Neural-network predictions (not simulated directly).

| Compound | Method | Remark | ΔE_form [eV atom⁻¹] |
|---|---|---|---|
| amorphous Al–Si–Mg–O (19.6 at.% Al, 11.8 at.% Si, 7.8 at.% Mg and 60.8 at.% O) | ML-r2SCAN+rVV10 | a learned potential made the glass | -3.09 |
| amorphous Al90Ti7Hf3 oxide | ML-r2SCAN+rVV10 | a learned potential made the glass | -3.25 |
| a-In₀.₆₉La₀.₂₃Bi₀.₀₈Ox | ML-r2SCAN+rVV10 | a learned potential made the glass | -2.22 |
| a-Te₀.₇₁Hf₀.₂₉Ox | ML-r2SCAN+rVV10 | a learned potential made the glass | -1.84 |
| a-BNH (atomic ratio B:N:H = 62:7:31, mass density 2.583 g cm⁻³) | ML-r2SCAN+rVV10 | a learned potential made the glass | 0.10 |
| a-In₀.₇₅Ni₀.₁₉H₀.₀₆ (mass density 2.608 g cm⁻³) | ML-r2SCAN+rVV10 | a learned potential made the glass | 0.08 |
| amorphous Te17S83 | ML-r2SCAN+rVV10 | a learned potential made the glass | 0.12 |
| a-Se₀.₄₄Sb₀.₃₈Te₀.₁₈ | ML-r2SCAN+rVV10 | a learned potential made the glass | -0.14 |
| a-Hf₀.₅₁Ga₀.₂₅In₀.₂₁W₀.₀₃O₁.₈ | ML-r2SCAN+rVV10 | a learned potential made the glass | -2.90 |
| amorphous Nb48La27Al25 oxide | ML-r2SCAN+rVV10 | a learned potential made the glass | -3.22 |
| a-Hf₀.₇₄Nb₀.₂₆O₂.₁₃ | ML-r2SCAN+rVV10 | a learned potential made the glass | -3.49 |
| amorphous silicon aluminum boron oxynitride (Si₀.₆₃Al₀.₂₆B₀.₁₁O₀.₈₇N₀.₆₃) | ML-r2SCAN+rVV10 | a learned potential made the glass | -2.10 |
| amorphous Y61Hf25Zr14 oxide | ML-r2SCAN+rVV10 | a learned potential made the glass | -3.77 |
| amorphous Al59La41 oxynitride with 49% N | ML-r2SCAN+rVV10 | a learned potential made the glass | -2.42 |
| amorphous Ta₀.₈₂P₀.₁₈ alloy | ML-r2SCAN | a learned potential made the glass | -0.22 |
| a-Ga₀.₄₈In₀.₄₄Se₀.₀₈ | ML-r2SCAN+rVV10 | a learned potential made the glass | 0.02 |